Estimates, from a fitted model

For each compound: ML-estimated band gap E_g [electron volts]; ML-estimated melting point [K]; ML-estimated total thermal conductivity [W/(m K)]; ML-estimated volume per atom [Å³]
CeMoRhSe5 0.75 1327 1.5 22
GeNa2Sb4Zn3 0.34 908 1.5 26
K0.92Ta0.08InSnS4 2.42 1016 1.1 28
Pr3TeO6I3 3.03 1575 1.0 22
CuFe0.95Mn0.05O2 1.29 1541 6.3 11.4
K0.6Cs0.4LaGeSe4 2.47 1223 0.76 31
N5PrSi3 4.24 2082 7.1 11.8
La7O13Sb 4.39 2316 2.2 16.2
La2Ge2Se2O5 2.90 1466 2.4 18.1
K2MnH9 3.54 597 2.3 12.2
Cs2Ge3HgS8 2.92 913 0.63 28
Ce(InO2)3 2.56 2102 4.3 13.6
NaBa0.8Ca0.2P 1.54 1335 1.3 27
CdCsLaSe3 2.74 1361 0.73 33
Ba0.8Y0.37Sn0.63Sb4.2Se8 0.84 1004 0.54 28
CsW3Br3F4 2.75 847 1.4 24